Predictions of a model fitted to DFT for known or invented materials (not first-principles results):

[ML-r²SCAN] ZnSnY3 in P-1, no. 2: Drude plasma frequency = 1.81 eV
[ML-r²SCAN+rVV10 with HSE06 band edges] P21/m Zn3Mo2O9(101)/Fd-3m zinc gallate (100) heterojunction: VBO (Zn3Mo2O9 relative to ZnGa2O4) = 0.86 eV
[ML-r²SCAN with HSE06 band edges] PrInO3 in Pnma, interstitial Pr (remark: further charges may be stable; 4f levels left out): ε(0/+1) − Ev = 4.19 eV
[ML-r²SCAN] aluminum nitride (000-1)/europium disilicide interface: γ_int = 1.55 J/m^2
[ML-r²SCAN and r²SCAN+rVV10] PdRb2I2F4 in I4/mmm, no. 139: high-frequency dielectric constant = 5.46
[ML-r²SCAN] Pb2VO8Se2Cl in P21, no. 4: ΔEf = -1.47 eV atom⁻¹
[ML-HSE06] GeSi2O2 in P21, no. 4, Ge self-interstitial (Ge_i) (remark: further charges may be stable): ε(0/+1) − Ev = 0.86 eV
[ML-r²SCAN+rVV10] CdAl2GeN4 in Pmn21, temperature: 300: direction-averaged phonon thermal conductivity of the isotopically pure crystal at 300 K from the Boltzmann transport equation with r2SCAN = 49 W/(m K)